Estimated by a model fitted to DFT

Formula  Space group  Case  Method  Remark  Result
wurtzite aluminum nitride  P6₃mc, No. 186  Sr incorporated on the Al sublattice next to Ni in an interstitial position  estimated HSE06  -  binding energy (> 0 is attractive) for neutral pair from neutral constituents 2.46 eV
h-BN  P63/mmc  Mo on B's site next to a vacancy of B  ML-estimated HSE06  shallow levels aren't counted  (-/2-) charge transition level above the VBM 4.21 eV
zinc-blende gallium arsenide  F-43m, No. 216  C incorporated on the As sublattice next to Hf incorporated on the Ga sublattice  ML-HSE06  -  binding energy (> 0 is attractive) for neutral pair from neutral constituents 1.85 eV
zinc-blende gallium phosphide  F-43m, No. 216  Al incorporated on the Ga sublattice next to Na incorporated on the Ga sublattice  ML-estimated HSE06  -  binding energy (> 0 is attractive) for Fermi level in the middle of the gap 0.03 eV
monoclinic zirconium dioxide  P2₁/c, No. 14  Sr incorporated on the Zr sublattice next to vanadium in an interstitial position  ML-predicted HSE06  -  binding energy (> 0 is attractive) for Sr_Zr²⁻ + vanadiumᵢ³⁺ → (Sr_Zr-vanadiumᵢ)⁺ 1.67 eV
HfZrO₄ (HZO)  Pc, No. 7  Ti incorporated on the Hf sublattice next to Zn incorporated on the Zr sublattice, an ordered alloy  estimated HSE06  shallow levels aren't counted  (-/2-) charge transition level above the VBM 1.24 eV
cubic zinc sulphide  -  Fe incorporated on the Zn sublattice next to a vacancy on the S sublattice  ML-predicted HSE06  shallow levels aren't counted  (0/-) charge transition level below the CBM 0.56 eV
zinc-blende silicon carbide  -  Ba incorporated on the Si sublattice next to Fe in an interstitial position  surrogate HSE06  -  binding energy (> 0 is attractive) for Ba_Si⁰ + Feᵢ⁺ → (Ba_Si-Feᵢ)⁺ 1.81 eV
cubic Y2O3  Ia-3  Cl on O's site next to Hf on Y's site  surrogate HSE06  -  binding energy (> 0 is attractive) for neutral pair from neutral constituents 0.74 eV
wurtzite beryllium oxide  P6₃mc, No. 186  C in an interstitial position next to Li in an interstitial position  ML-estimated HSE06  -  binding energy (> 0 is attractive) for Cᵢ²⁻ + Liᵢ⁻ → (Cᵢ-Liᵢ)³⁻ 0.61 eV
zinc-blende CdTe  F-43m  Be on Cd's site next to In on Cd's site  ML-estimated HSE06  -  binding energy (> 0 is attractive) for Be_Cd⁰ + In_Cd⁺ → (Be_Cd-In_Cd)⁺ 0.07 eV
hexagonal La2O3  P-3m1  Mo on La's site next to Sn on La's site  estimated HSE06  shallow levels aren't counted  (-/2-) charge transition level above the VBM 4.38 eV
InGaZnO4  P2/m  Al on Zn's site next to interstitial Zn, an ordered alloy  ML-predicted HSE06  -  binding energy (> 0 is attractive) for neutral pair from neutral constituents 0.18 eV
zinc-blende ZnSe  -  Ti incorporated on the Zn sublattice next to Cu in an interstitial position  estimated HSE06  -  binding energy (> 0 is attractive) for neutral pair from neutral constituents 0.41 eV
zinc-blende aluminum arsenide  F-43m, No. 216  Ge incorporated on the Al sublattice next to Se incorporated on the As sublattice  ML-estimated HSE06  -  binding energy (> 0 is attractive) for Fermi level at the valence band maximum -0.55 eV
wurtzite ZnO  P63mc  Mg on Zn's site next to P on Zn's site  ML-estimated HSE06  -  binding energy (> 0 is attractive) for neutral pair from neutral constituents 0.12 eV
diamond cubic silicon  Fd-3m, No. 227  As at a substitutional site next to Na in an interstitial position  estimated HSE06  -  binding energy (> 0 is attractive) for As_Si⁺ + Naᵢ⁺ → (As_Si-Naᵢ)²⁺ -0.46 eV
alpha-Al2O3  R-3c  Cl on O's site next to interstitial O  ML-predicted HSE06  -  binding energy (> 0 is attractive) for Fermi level in the middle of the gap 1.16 eV
m-hafnia  -  Ba incorporated on the Hf sublattice next to Re incorporated on the Hf sublattice  estimated HSE06  -  binding energy (> 0 is attractive) for Ba_Hf²⁻ + Re_Hf²⁻ → (Ba_Hf-Re_Hf)⁴⁻ -0.66 eV
zinc-blende SiGe  F-43m  C on Si's site next to interstitial vanadium (V, which isn't a vacancy), an ordered alloy  ML-predicted HSE06  shallow levels aren't counted  (2+/+) charge transition level above the VBM 0.24 eV
α-quartz silica  -  migration of the Cr interstitial, q=+3  ML-estimated r2SCAN  -  migration barrier 0.54 eV
quartz-type germania  -  La incorporated on the Ge sublattice next to Nb incorporated on the Ge sublattice  surrogate HSE06  -  binding energy (> 0 is attractive) for Fermi level at the conduction band minimum 0.35 eV
Ga2O3  C2/m  Ni migration by the interstitial mechanism, β-phase, charge 0  estimated r2SCAN  -  migration barrier 0.37 eV
wurtzite gallium nitride  -  vacancy on the Ga sublattice next to Be in an interstitial position  ML-HSE06  shallow levels aren't counted  (+/0) charge transition level above the VBM 0.61 eV
C (carbon)  Fd-3m, No. 227  O at a substitutional site next to a C interstitial  surrogate HSE06  -  binding energy (> 0 is attractive) for O_C⁺ + Cᵢ⁰ → (O_C-Cᵢ)⁺ 4.61 eV
rutile SnO2  P42/mnm  Al on Sn's site next to C on O's site  surrogate HSE06  shallow levels aren't counted  (5+/3+) charge transition level above the VBM 1.67 eV
tetragonal STO  -  Lu incorporated on the Sr sublattice next to W incorporated on the Sr sublattice  surrogate HSE06  -  binding energy (> 0 is attractive) for Fermi level at the conduction band minimum 0.05 eV
bixbyite indium(III) oxide  Ia-3, No. 206  Be incorporated on the In sublattice next to Na incorporated on the In sublattice  surrogate HSE06  -  binding energy (> 0 is attractive) for Be_In⁰ + Na_In⁻ → (Be_In-Na_In)⁻ 1.39 eV
rhombohedral LAO  R-3c, No. 167  Ba incorporated on the Al sublattice next to Mg incorporated on the Al sublattice  surrogate HSE06  shallow levels aren't counted  (0/-) charge transition level above the VBM 1.23 eV
zircon-type hafnium silicate  -  Ag incorporated on the Hf sublattice next to Nb incorporated on the Si sublattice  estimated HSE06  shallow levels aren't counted  (0/-) charge transition level above the VBM 1.41 eV
cubic boron arsenide  F-43m, No. 216  S incorporated on the As sublattice next to a vacancy on the As sublattice  ML-HSE06  -  binding energy (> 0 is attractive) for S_As⁺ + V_As⁻ → (S_As-V_As)⁰ 1.04 eV
diamond-cubic germanium  -  Ge vacancy next to N in an interstitial position  ML-predicted HSE06  shallow levels aren't counted  (-/2-) charge transition level above the VBM 0.64 eV